Surrogate-model predictions

Within ML-estimated r2SCAN+rVV10, cubic Co2MnGa(100) on a fcc Al(111) substrate is found to have a work of separation per unit area of 4.2 J/m^2.

P63/mmc InSe(0001) on I41/a NbO2(100) was studied in ML-estimated r2SCAN+rVV10, where its work of separation per unit area equals 0.3 J/m^2.

tetragonal MnPd(001) on a L12 ThRh3(100) substrate was studied in ML-estimated r2SCAN+rVV10, where its work of separation per unit area equals 5.55 J/m^2.

the Li(110)/TiN(001) (rock salt type) interface was studied in ML-estimated r2SCAN+rVV10 (remark: this method has passed no lab check, and failed one on pairs that react), where its interface separation energy equals 1.48 J/m^2.

Within ML-estimated r2SCAN+rVV10, orthorhombic Co2Si(100) on a cubic KCl(100) substrate (remark: this method failed a lab check: work of separation) is found to have a work of separation per unit area of 0.67 J/m^2.

hcp Lu(10-10) on a hexagonal LaZn5(10-10) substrate was studied in ML-estimated r2SCAN+rVV10, where its work of separation per unit area equals 3.03 J/m^2.

Within ML-estimated r2SCAN+rVV10, tetragonal NbPd3(101) on a rhombohedral RbSmO2(0001) substrate (remark: this method failed a lab check: work of separation) is found to have a work of separation per unit area of 0.68 J/m^2.

Within ML-estimated r2SCAN+rVV10, cubic V3Sn(110) on a bcc V(110) substrate is found to have a work of separation per unit area of 5.16 J/m^2.

rutile IrO2(110) on a cubic YH2(111) substrate was studied in ML-estimated r2SCAN+rVV10, where its work of separation per unit area equals 4.52 J/m^2.

Within ML-estimated r2SCAN+rVV10, monoclinic Nb6C5(11-1) on a fcc Al(110) substrate is found to have a work of separation per unit area of 3.21 J/m^2.

Fm-3m ZrO2(111) on R-3 ZnPdF6(0001) was studied in ML-estimated r2SCAN+rVV10, where its work of separation per unit area equals 0.9 J/m^2.

fcc Ag(111) on a tetragonal Bi2O2Se(101) substrate was studied in ML-estimated r2SCAN+rVV10 (remark: this method failed a lab check: work of separation), where its work of separation per unit area equals 0.68 J/m^2.

Within ML-estimated r2SCAN+rVV10, Im-3m Ir3Ge7(110) on F-43m YNiSb(110) (remark: this method failed a lab check: work of separation) is found to have a work of separation per unit area of 2.3 J/m^2.

Within ML-estimated r2SCAN+rVV10, Im-3m Ta(110) on Pa-3 PdAs2(100) is found to have a work of separation per unit area of 3.63 J/m^2.

cubic ScAl3(100) on a cubic Nb3Ge(100) substrate was studied in ML-estimated r2SCAN+rVV10, where its work of separation per unit area equals 3.55 J/m^2.

Within ML-estimated r2SCAN+rVV10, P63/mmc Ti3SiC2(0001) on Fm-3m Ir(111) is found to have a work of separation per unit area of 6.12 J/m^2.

Within ML-estimated r2SCAN+rVV10, tetragonal Nb5Te4(100) on an orthorhombic Bi2GeO5(100) substrate (remark: this method failed a lab check: work of separation) is found to have a work of separation per unit area of 0.32 J/m^2.

Within ML-estimated r2SCAN+rVV10, CsCl-type LiTl(110) on a cubic KBr(100) substrate (remark: this method failed a lab check: work of separation) is found to have a work of separation per unit area of 0.3 J/m^2.

cubic NbRuSb(110) on a hexagonal GaS(0001) substrate was studied in ML-estimated r2SCAN+rVV10, where its work of separation per unit area equals 0.67 J/m^2.

cubic MgAu(110) on an orthorhombic AuSn4(110) substrate was studied in ML-estimated r2SCAN+rVV10, where its work of separation per unit area equals 1.28 J/m^2.

Within ML-estimated r2SCAN+rVV10, Fm-3m TaN(100) on P42/mnm MgF2(110) (remark: this method failed a lab check: work of separation) is found to have a work of separation per unit area of 1.15 J/m^2.

Within ML-estimated r2SCAN+rVV10, hexagonal HfB2(10-11) on an orthorhombic P(010) substrate (remark: this method failed a lab check: work of separation) is found to have a work of separation per unit area of 1.4 J/m^2.

Within ML-estimated r2SCAN+rVV10, fcc Pd(111) on a hexagonal Pt2Si3(10-10) substrate is found to have a work of separation per unit area of 3.74 J/m^2.

Within ML-estimated r2SCAN+rVV10, orthorhombic FeSe2(010) on an orthorhombic Si2N2O(110) substrate is found to have a work of separation per unit area of 1 J/m^2.